Machine-learning estimates, not calculations

Compound	Functional	Remark	W_sep [J m-2]
P63/mmc MgMoN2(10-12) on F-43m SiGe(110)	estimated r²SCAN+rVV10	-	2
rhombohedral LiPb(11-20) covered by cubic Fe(100)	estimated r²SCAN+rVV10	-	2.4
cubic Mo3Ge(100) covered by hexagonal Nb3S4(10-10)	estimated r²SCAN+rVV10	-	2.5
Pm-3m ScAl3(110) on C2/m CoGe(100)	estimated r²SCAN+rVV10	-	2.9
β-Li3Sb(100) covered by tetragonal CaMoO4(101)	estimated r²SCAN+rVV10	-	1.4
P6/mmm HfB2(0001) on Im-3m Mo(110)	estimated r²SCAN+rVV10	-	5.5
rhombohedral LiPb(01-12) covered by hexagonal LiPd(0001)	estimated r²SCAN+rVV10	-	2.1
rhombohedral RbHoO2(0001) covered by hexagonal Zn(0001)	estimated r²SCAN+rVV10	this method failed a lab check: work of separation	0.4